Predictions of a model fitted to DFT for possibly hypothetical materials (not first-principles results)

triclinic B₁₁H₁₃SO₄ (P-1, no. 2) / ML-r2SCAN+rVV10 / mean electron effective mass 7 electron masses
monoclinic C₇H₁₀CuO₁₀ (C2/c, no. 15) / ML-r2SCAN+rVV10 / mean electron effective mass 17 electron masses
orthorhombic KNaPo (Pnma, no. 62) / ML-r2SCAN+rVV10 / mean electron effective mass 0.18 electron masses
triclinic CuAuF₄ (P-1, no. 2) / ML-r²SCAN / mean electron effective mass 4 electron masses
tetragonal FrPb₂Cl₅ (I4/mcm, no. 140) / ML-r2SCAN+rVV10 / mean electron effective mass 0.7 electron masses
FrBa(HF2)3 (P321) / ML-r²SCAN / mean electron effective mass 0.5 electron masses
triclinic C₇H₁₂Cl₃NO₄ (P-1, no. 2) / ML-r2SCAN+rVV10 / mean electron effective mass 8 electron masses
monoclinic Na₃LaCe₂S₆ (C2/m, no. 12) / ML-r2SCAN+rVV10 / mean electron effective mass 2.5 electron masses
Cs3HgP2H2O6 (C2/m) / ML-r²SCAN / mean electron effective mass 1.5 electron masses
orthorhombic RbLiCeO₃ (Cmcm, no. 63) / ML-r²SCAN / mean electron effective mass 40 electron masses
orthorhombic hafnyl fluoride (HfOF₂) (Pca2₁, no. 29) / ML-r2SCAN+rVV10 / mean electron effective mass 3 electron masses
fluoborite (Mg₃(BO₃)F₃) / ML-r2SCAN+rVV10 / mean electron effective mass 0.5 electron masses
monoclinic K₃Y₄Mg₄NbO₁₄ (P2/c, no. 13) / ML-r²SCAN / mean electron effective mass 4 electron masses
tetragonal Rb₂ReOBr₅ (I4mm, no. 107) / ML-r2SCAN+rVV10 / mean electron effective mass 2.7 electron masses
cubic ZnNb₄Te₄Se₄ (F-43m, no. 216) / ML-r2SCAN+rVV10 / mean electron effective mass 2.4 electron masses
LaBiZnO4 (P21/m) / ML-r2SCAN+rVV10 / mean electron effective mass 1.0 electron masses
triclinic Ba₆Ti₂Cr₄PtO₂₂ (P-1, no. 2) / ML-r2SCAN+U / mean electron effective mass 10 electron masses
YAtNpO6 (P-31c) / ML-r²SCAN / mean electron effective mass 13 electron masses
cubic Li₃NbS₄ (P-43m, no. 215) / ML-r2SCAN+rVV10 / mean electron effective mass 2.0 electron masses
C9H12LiPO3 (P-1) / ML-r2SCAN+rVV10 / mean electron effective mass 6 electron masses
triclinic C₁₂H₉Cl₃N₂Sn (P-1, no. 2) / ML-r2SCAN+rVV10 / mean electron effective mass 4 electron masses
monoclinic RbBr₂Cl (Cm, no. 8) / ML-r2SCAN+rVV10 / mean electron effective mass 1.0 electron masses
triclinic C₂₂H₄₀N₆NiO₂ (P-1, no. 2) / ML-r2SCAN+rVV10 / mean electron effective mass 18 electron masses
orthorhombic CsCF₅ (Imm2, no. 44) / ML-r²SCAN / mean electron effective mass 0.7 electron masses
MnFeSb2O7 (Pmn21) / ML-r2SCAN+U / mean electron effective mass 0.5 electron masses
rhombohedral FrK₂Au₃Sb₂ (R-3m, no. 166) / ML-r2SCAN+rVV10 / mean electron effective mass 0.24 electron masses
trigonal RbNaZn₂Sb₂ (P-3m1, no. 164) / ML-r2SCAN+rVV10 / mean electron effective mass 0.20 electron masses
triclinic Lu₄Ti₃O₁₂ (P-1, no. 2) / ML-r²SCAN / mean electron effective mass 8 electron masses
CsHfS3 (C2/c) / ML-r2SCAN+rVV10 / mean electron effective mass 1.4 electron masses
trigonal Ta₃SCl₃Br₄ (P3m1, no. 156) / ML-r2SCAN+rVV10 / mean electron effective mass 3 electron masses
K2Mn2Si2O7 (Cm) / ML-r2SCAN+U / mean electron effective mass 0.5 electron masses
hexagonal K₂NaAs (P6₃/mmc, no. 194) / ML-r2SCAN+rVV10 / mean electron effective mass 0.16 electron masses